# Surrogate-model predictions for real and hypothetical materials (not calculations)

[ML-DFT (r2SCAN)] glassy (Nb2O5)0.398(Sc2O3)0.372(CaO)0.23 (remark: a learned potential made the glass): dielectric constant κ (static) = 22
[ML-DFT (r2SCAN)] glassy (ZnO)0.484(Ga2O3)0.163(Al2O3)0.144(SnO2)0.209 (remark: a learned potential made the glass): dielectric constant κ (static) = 12
[ML-DFT (r2SCAN)] glassy (B2O3)0.587(TeO2)0.413 (remark: a learned potential made the glass): dielectric constant κ (static) = 8
[ML-DFT (r2SCAN)] amorphous Te54Si30Hf16 oxide (remark: a learned potential made the glass): dielectric constant κ (static) = 13
[ML-DFT (r2SCAN)] glassy ZnO–In2O3–Ga2O3 (54 mol% ZnO, 26.3 mol% In2O3, 19.7 mol% Ga2O3) (remark: a learned potential made the glass): dielectric constant κ (static) = 14
[ML-DFT (r2SCAN)] glassy In2O3–SnO2–ZnO (28.2 mol% In2O3, 38.5 mol% SnO2, 33.3 mol% ZnO) (remark: a learned potential made the glass): dielectric constant κ (static) = 15
[ML-DFT (r2SCAN)] glassy Y2O3–La2O3 (71 mol% Y2O3, 29 mol% La2O3) (remark: a learned potential made the glass): dielectric constant κ (static) = 20
[ML-DFT (r2SCAN)] amorphous La80Si20 oxide (remark: a learned potential made the glass): dielectric constant κ (static) = 22
[ML-DFT (r2SCAN)] amorphous Bi58Si42 oxide (remark: a learned potential made the glass): dielectric constant κ (static) = 16
[ML-DFT (r2SCAN)] amorphous Co64Hf36 oxynitride with 29% N (remark: a learned potential made the glass): dielectric constant κ (static) = 19
[ML-DFT (r2SCAN)] amorphous B51Si49 oxynitride with 27% N (remark: a learned potential made the glass): dielectric constant κ (static) = 4.3
[ML-DFT (r2SCAN)] glassy Hf0.72Zr0.15Al0.1Si0.03O1.14N0.54 (remark: a learned potential made the glass): dielectric constant κ (static) = 22
[ML-DFT (r2SCAN)] glassy W43Se57 (at.%) (remark: a learned potential made the glass): dielectric constant κ (static) = 15
[ML-DFT (r2SCAN)] glassy (ZnO)0.854(GeO2)0.104(B2O3)0.021(Al2O3)0.021 (remark: a learned potential made the glass): dielectric constant κ (static) = 12
[ML-DFT (r2SCAN)] glassy (Al2O3)0.442(Ta2O5)0.327(ZrO2)0.23 (remark: a learned potential made the glass): dielectric constant κ (static) = 14
[ML-DFT (r2SCAN)] glassy Si0.63Al0.27B0.1O1.37N0.3 (remark: a learned potential made the glass): dielectric constant κ (static) = 5.4
[ML-DFT (r2SCAN)] glassy (HfO2)0.416(Y2O3)0.156(SiO2)0.286(B2O3)0.143 (remark: a learned potential made the glass): dielectric constant κ (static) = 12
[ML-DFT (r2SCAN)] glassy Hf0.81Al0.19O1.63N0.18 (remark: a learned potential made the glass): dielectric constant κ (static) = 18
[ML-DFT (r2SCAN)] glassy Pb5Se54S41 (at.%) (remark: a learned potential made the glass): dielectric constant κ (static) = 8
[ML-DFT (r2SCAN)] glassy (Al2O3)0.538(GeO2)0.4(TiO2)0.062 (remark: a learned potential made the glass): dielectric constant κ (static) = 9
[ML-DFT (r2SCAN)] glassy Ca0.53Si0.47O0.66N0.54 (remark: a learned potential made the glass): dielectric constant κ (static) = 12
[ML-DFT (r2SCAN)] glassy Hf31Ga25S44 (at.%) (remark: a learned potential made the glass): dielectric constant κ (static) = 18
[ML-DFT (r2SCAN)] glassy (ZnO)0.659(Ga2O3)0.176(GeO2)0.165 (remark: a learned potential made the glass): dielectric constant κ (static) = 12
[ML-DFT (r2SCAN)] glassy Ge15Te71S14 (at.%) (remark: a learned potential made the glass): dielectric constant κ (static) = 26
[ML-DFT (r2SCAN)] glassy (Ta2O5)0.67(Sc2O3)0.33 (remark: a learned potential made the glass): dielectric constant κ (static) = 19
[ML-DFT (r2SCAN)] glassy Bi25Ba25Sb3Se47 (at.%) (remark: a learned potential made the glass): dielectric constant κ (static) = 22
[ML-DFT (r2SCAN)] glassy Si63C18H15N4 (1.923 g/cc) (remark: a learned potential made the glass): dielectric constant κ (static) = 12
[ML-DFT (r2SCAN)] amorphous Cu74Ba26 oxynitride with 20% N (remark: a learned potential made the glass): dielectric constant κ (static) = 14
[ML-DFT (r2SCAN)] glassy Hf0.53Al0.47O0.76N0.67 (remark: a learned potential made the glass): dielectric constant κ (static) = 17
[ML-DFT (r2SCAN)] amorphous Hf61Lu31Si8 oxide (remark: a learned potential made the glass): dielectric constant κ (static) = 16
[ML-DFT (r2SCAN)] glassy Ge28Te52Se20 (at.%) (remark: a learned potential made the glass): dielectric constant κ (static) = 19
[ML-DFT (r2SCAN)] amorphous Sb40In32Ga28 oxide (remark: a learned potential made the glass): dielectric constant κ (static) = 14